# Properties predicted by machine learning for real and hypothetical materials

When S vacancy in Sc5GaS9 [P-1] is calculated with ML-DD-RSH-CAM (remark: further charges may be stable), the trap level E_t − E_v (+1/0) is 2.6 eV.
When silicon substituting for indium in In3AlO6 [Ia-3] is calculated with ML-HSE06 (remark: further charges may be stable), the trap level E_t − E_v (+1/0) is 3.1 eV.
We ran ML-r2SCAN with HSE06 band edges on oxygen substituting for nitrogen in SrZn3TiN4 [Cm] (remark: further charges may be stable) and found that its trap level E_t − E_v (+1/0) is 2.7 eV.
We ran ML-HSE06 on chromium substituting for titanium in K2TiO3 [Cmcm] (remark: further charges may be stable) and found that its trap level E_t − E_v (+1/0) is 2.1 eV.
When vanadium substituting for magnesium in Mg4Te3S [Pmn21] is calculated with ML-r2SCAN+rVV10 with HSE06 band edges (remark: further charges may be stable), the trap level E_t − E_v (+1/0) is 1.4 eV.
We ran ML-HSE06 on chlorine substituting for oxygen in SrCaNiWO6 [Pc] (remark: further charges may be stable) and found that its trap level E_t − E_v (+1/0) is 3.6 eV.
When Pm on Na's site in NaNO2 [Imm2] is calculated with ML-HSE06 (remark: further charges may be stable; 4f levels left out), the trap level E_t − E_v (+1/0) is 3.1 eV.
We ran ML-r2SCAN with HSE06 band edges on a neodymium-on-strontium antisite in Sr2NdNbO6 [P-1] (remark: further charges may be stable; 4f levels left out) and found that its trap level E_t − E_v (+1/0) is 4.2 eV.
We ran ML-DD-RSH-CAM on nitrogen substituting for silicon in ZnSiAs2 [I-42d] (remark: further charges may be stable) and found that its trap level E_t − E_v (+1/0) is 0.6 eV.
We ran ML-DD-RSH-CAM on a vacant silver site in AgMgBSe3 [Cm] (remark: further charges may be stable) and found that its trap level E_t − E_v (+1/0) is 0.1 eV.
We ran ML-r2SCAN with HSE06 band edges on a germanium-on-mercury antisite in Ag4HgGe2S7 [Cc] (remark: further charges may be stable) and found that its trap level E_t − E_v (+1/0) is 0.7 eV.
We ran ML-r2SCAN with HSE06 band edges on phosphorus substituting for oxygen in lithiowodginite (LiTa3O8) (remark: further charges may be stable) and found that its trap level E_t − E_v (+1/0) is 3.4 eV.